Machine-learning estimates for known or invented materials:

| Crystal | Space group | Functional | mh* [m0] |
|---|---|---|---|
| CaSr2O3 | Fddd, No. 70 | ML-r²SCAN+rVV10 | 1.63 |
| Mn4Ca7O15 | Pc, No. 7 | ML-r²SCAN+U | 16.7 |
| UPb2K2Se6 | C2/m, No. 12 | ML-r²SCAN+rVV10 | 1.18 |
| Be3MnSiH12 | Pnma, No. 62 | ML-r²SCAN+rVV10 | 6.8 |
| MnSb4TeS6 | C2/m, No. 12 | ML-r²SCAN+rVV10 | 0.65 |
| TaBaRbO4 | P21/c, No. 14 | ML-r²SCAN+rVV10 | 7.5 |
| NaKS | Pnma, No. 62 | ML-r²SCAN+rVV10 | 2.50 |
| Pb4Sn2Se3S6 | P21, No. 4 | ML-r²SCAN+rVV10 | 1.19 |
| BeSr2Sb2 | Pnma, No. 62 | ML-r²SCAN+rVV10 | 0.35 |
| lanthanum dioxymonocyanamide | Cmce, No. 64 | ML-r2SCAN | 2.23 |
| C11H17N5O | P-1, No. 2 | ML-r²SCAN+rVV10 | 8.7 |
| Tl2Zr2SnS6 | Pm | ML-r²SCAN+rVV10 | 0.53 |